{"compound": "As2GeS3", "space_group": "Cc", "method": "ML-r2SCAN", "m*_DOS (electrons) [m_0]": 1.2}
{"compound": "rhombohedral FrIO3", "space_group": "R3m", "method": "ML-r2SCAN", "m*_DOS (electrons) [m_0]": 1.1}
{"compound": "monoclinic V2PuBaO8", "space_group": "C2/m", "method": "ML-r2SCAN", "m*_DOS (electrons) [m_0]": 11}
{"compound": "triclinic C5F18CeClO10", "space_group": "P-1", "method": "ML-r²SCAN+rVV10", "m*_DOS (electrons) [m_0]": 22}
{"compound": "monoclinic Na2Cu3Se4O14", "space_group": "C2/c", "method": "ML-r2SCAN", "m*_DOS (electrons) [m_0]": 11}
{"compound": "orthorhombic AlSrNa3Ge2O8", "space_group": "P2_12_12", "method": "ML-r2SCAN", "m*_DOS (electrons) [m_0]": 0.4}
{"compound": "orthorhombic Tl2PS3", "space_group": "Cmc2_1", "method": "ML-r2SCAN", "m*_DOS (electrons) [m_0]": 1.2}
{"compound": "monoclinic CuC3SN3", "space_group": "P2_1/c", "method": "ML-r2SCAN", "m*_DOS (electrons) [m_0]": 6}
{"compound": "triclinic K6CeHAuBr6F", "space_group": "P1", "method": "ML-r²SCAN+rVV10", "m*_DOS (electrons) [m_0]": 8}
{"compound": "monoclinic VAlLiF6", "space_group": "C2/m", "method": "ML-r²SCAN+U", "m*_DOS (electrons) [m_0]": 0.6}
{"compound": "hexagonal LiK2As", "space_group": "P6_3/mmc", "method": "ML-r²SCAN+rVV10", "m*_DOS (electrons) [m_0]": 0.19}
{"compound": "tetragonal WV2Na3O8", "space_group": "P4_2/m", "method": "ML-r²SCAN+U", "m*_DOS (electrons) [m_0]": 6}
{"compound": "monoclinic Sc3LiRb2Se6", "space_group": "C2/m", "method": "ML-r2SCAN", "m*_DOS (electrons) [m_0]": 1.6}
{"compound": "C12H30K4O4", "space_group": "P-1", "method": "ML-r²SCAN+rVV10", "m*_DOS (electrons) [m_0]": 1.0}
{"compound": "monoclinic OsTcCrVCl12", "space_group": "P2_1/c", "method": "ML-r²SCAN+U+rVV10", "m*_DOS (electrons) [m_0]": 9}
{"compound": "monoclinic HgCuLi2F8", "space_group": "C2/m", "method": "ML-r2SCAN", "m*_DOS (electrons) [m_0]": 10}
{"compound": "monoclinic PaUBa3Cs3S9", "space_group": "C2/m", "method": "ML-r²SCAN+rVV10", "m*_DOS (electrons) [m_0]": 6}
{"compound": "cubic rubidium chloroplatinate", "space_group": "Fm-3m", "method": "ML-r²SCAN+rVV10", "m*_DOS (electrons) [m_0]": 1.2}
{"compound": "CsKSiTe3", "space_group": "C2/m", "method": "ML-r²SCAN+rVV10", "m*_DOS (electrons) [m_0]": 1.0}
{"compound": "orthorhombic HfMgSr2S5", "space_group": "Cmc2_1", "method": "ML-r2SCAN", "m*_DOS (electrons) [m_0]": 0.9}
{"compound": "triclinic Ni10Lu2CaBa2O19", "space_group": "P1", "method": "ML-r²SCAN+U", "m*_DOS (electrons) [m_0]": 5}
{"compound": "hexagonal BiFeLa3Po7", "space_group": "P6_3", "method": "ML-r2SCAN", "m*_DOS (electrons) [m_0]": 3}
{"compound": "RbBa2NpS5", "space_group": "Immm", "method": "ML-HSE06 with spin–orbit coupling", "m*_DOS (electrons) [m_0]": 5}
{"compound": "monoclinic CuVHfRb2Br10", "space_group": "Pm", "method": "ML-r²SCAN+rVV10", "m*_DOS (electrons) [m_0]": 4}
{"compound": "monoclinic VKOCl4", "space_group": "C2", "method": "ML-r²SCAN+rVV10", "m*_DOS (electrons) [m_0]": 6}
{"compound": "monoclinic Ti5Ba4Si4O22", "space_group": "C2/m", "method": "ML-r2SCAN", "m*_DOS (electrons) [m_0]": 2.1}
{"compound": "rhombohedral Be2Ba2KAs2P", "space_group": "R-3m", "method": "ML-r2SCAN", "m*_DOS (electrons) [m_0]": 1.5}
{"compound": "monoclinic ThCr2Na2Se6", "space_group": "C2/m", "method": "ML-r2SCAN", "m*_DOS (electrons) [m_0]": 2.4}
{"compound": "trigonal phosphoryl nitride", "space_group": "P3_2", "method": "ML-r2SCAN", "m*_DOS (electrons) [m_0]": 2.1}
{"compound": "rhombohedral HfTeO3", "space_group": "R-3", "method": "ML-r²SCAN+rVV10", "m*_DOS (electrons) [m_0]": 1.7}
{"compound": "RbGd(MoO4)2", "space_group": "P2/c", "method": "ML-r2SCAN", "m*_DOS (electrons) [m_0]": 5}
{"compound": "P4N4F8", "space_group": "P21/c", "method": "ML-r²SCAN+rVV10", "m*_DOS (electrons) [m_0]": 0.7}